Surrogate-model predictions

With ML-r²SCAN+rVV10, we obtain for P6_3/mmc MoTe2(0001) deposited on P-4m2 InGaSb2(100) [zincblende (110)] a work per unit area to separate the interface into two free surfaces of 0.26 J/m².

Calculations on I4/mmm ZrAl3(001) deposited on R-3m CaCN2(01-12) with ML-r²SCAN+rVV10 (remark: this method failed a lab check: work of separation) yield a work per unit area to separate the interface into two free surfaces of 0.59 J/m².

With ML-r²SCAN+rVV10, we obtain for the Ce(001)/ScB2(10−11) interface (remark: this method has passed no lab check, and failed one on pairs that react) a reversible work per unit area to separate the interface into two free surfaces of 2.49 J/m².

With ML-r²SCAN+rVV10, we obtain for Fm-3m Co2FeAl(111) deposited on P4/mbm Nb3B2(100) a work per unit area to separate the interface into two free surfaces of 4.72 J/m².

Calculations on Pm-3m Pd3Sn(110) deposited on Pm-3m ThRh3(100) with ML-r²SCAN+rVV10 yield a work per unit area to separate the interface into two free surfaces of 3.82 J/m².

With ML-r²SCAN+rVV10, we obtain for Pnma FeB(210) deposited on P4/nmm PaAs2(001) a work per unit area to separate the interface into two free surfaces of 2.12 J/m².

Calculations on P4/mmm TiAl(101) deposited on Aea2 Si2CN4(100) with ML-r²SCAN+rVV10 (remark: this method failed a lab check: work of separation) yield a work per unit area to separate the interface into two free surfaces of 2.01 J/m².

Calculations on P6_3/mmc PtSn(10-11) deposited on P-6m2 TaN(10-10) with ML-r²SCAN+rVV10 yield a work per unit area to separate the interface into two free surfaces of 1.43 J/m².